crystal & symmetry & theory & estimated least direct gap slope with log volume [eV] \\
\hline
Gd2W3S12 & C2/c & ML-r2SCAN meta-GGA & 0.87 \\
monoclinic Lu2SnPdO6 & P21/c & ML-r2SCAN+U & -1.34 \\
Ru2As3Sb & Pm & ML-r2SCAN meta-GGA & -0.89 \\
MnTaNbO6 & P42nm & ML-r2SCAN+U & 5.29 \\
Y3Ag3SeS8 & R-3m & ML-r2SCAN meta-GGA & 2.38 \\
cubic NaCl & Fm-3m & ML-r2SCAN+rVV10 & -4.70 \\
tetragonal Ca3Cu5O8 & P4/mmm & ML-r2SCAN+U & -0.72 \\
tetragonal Rb2CuPdF6 & I4/mmm & ML-r2SCAN meta-GGA & 2.07 \\
Ca2Sn2S5 & P4bm & ML-r2SCAN+rVV10 & 3.23 \\
orthorhombic BaCu2SiP2S2 & Fmm2 & ML-r2SCAN+rVV10 & 1.47 \\
K2SrCdBr6 & P1 & ML-r2SCAN meta-GGA & -1.09 \\
triclinic C2H14Mn2N2O10Cr2 & P1 & ML-r2SCAN+U+rVV10 & 1.69 \\
monoclinic PbVO(PO4) & C2/c & ML-r2SCAN+U & 0.25 \\
orthorhombic Ba3CrN4 & Pnma & ML-r2SCAN meta-GGA & -1.11 \\
monoclinic Sr3CuIrO6 & C2/c & ML-r2SCAN meta-GGA & 0.48 \\
monoclinic K5YSn5S10 & P21 & ML-r2SCAN+rVV10 & 0.92 \\
orthorhombic P3N3Br3F3 & Cmc21 & ML-r2SCAN+rVV10 & -0.86 \\
monoclinic C2HLi2ClN2S2 & P21/c & ML-r2SCAN+rVV10 & 1.08 \\
monoclinic Li2MnF5 & C2/c & ML-r2SCAN+U & 0.77 \\
trigonal BaRuTaO6 & P312 & ML-r2SCAN+U & 0.19 \\
monoclinic AgInAs2Se6 & C2 & ML-r2SCAN+rVV10 & 1.24 \\
tetragonal Fr6Ba2Bi2As6S21 & P42/m & ML-r2SCAN+rVV10 & 0.56 \\
triclinic Mg2Zn3As2O2 & P-1 & ML-r2SCAN meta-GGA & -3.10 \\
SrCIrO6 & P312 & ML-r2SCAN+U & 0.27 \\
NaMgGeO3(OH) & P21 & ML-r2SCAN meta-GGA & -4.36 \\
tetragonal In2MoH13C7O8 & P4/m & ML-r2SCAN meta-GGA & 0.03 \\
orthorhombic IrScS3 & Pnma & ML-r2SCAN meta-GGA & -0.69 \\
Na(C6H6N4)(PF6) & P-1 & ML-r2SCAN+rVV10 & 0.82 \\
cubic Ba2ScSbO6 & Fm-3m & ML-r2SCAN meta-GGA & -9.65 \\
monoclinic Sr2FeAl3O8 & C2/c & ML-r2SCAN+U & -0.36 \\
rhombohedral Ti2Ni2MoWO12 & R-3m & ML-r2SCAN+U & 1.88 \\
RbMgVO4 & Pnma & ML-r2SCAN meta-GGA & -0.88 \\